At the ML-r²SCAN with HSE06's shift level, amorphous Si65Y35 oxynitride with 63% N (remark: a learned potential made the glass; this method failed a lab check) shows an estimated Tauc gap of 4.3 eV.
According to ML-r²SCAN+rVV10 with HSE06 band edges, the P3_221 SiO2(10-10)/I4_1/amd TiO2(112) interface has a valence offset (film less substrate) of -0.8 eV.